Estimates, from a fitted model

Each compound, then its ML-estimated modulus of compression [GPa]
Ta0.9Zr0.1C0.994: 332
SrAu2F8: 20.9
HoIn2B2: 101
Li3P3S7: 23.1
TiRu2: 247
FeS3Se: 31.1
Fe2O9S1.92Se0.08: 56
Bi2Te1.75Se1.14S0.05: 39.7
CNSn: 28.0
LiTa0.9Os0.1O3: 134
SbPbClO4: 43.9
scandium trihydride: 89
Ru2CuGe: 220
MnSn3O6: 99
YNbS4: 73
Rh5Nb2: 260
SrTlAs2PS9: 23.7
Sc3SnC: 109
tetragonal GdSi3Rh (I4mm): 122
BeH2SMn5: 107
tetragonal Mg1.92Sn0.08VIr5B2 (P4/mbm): 248
CaCeO3: 120
Ge7Ni3: 124
RbAl2BrCl6: 9.5
Sc2Zr2O7: 180
phosphenic fluoride: 15.2
Mo5B3: 305
CuClF: 28.4
Fe4Ge2O7(OH)2: 104
Ti0.05Hf0.95: 109
Ir0.68Rh0.32: 323
P63/mmc VZrInC: 150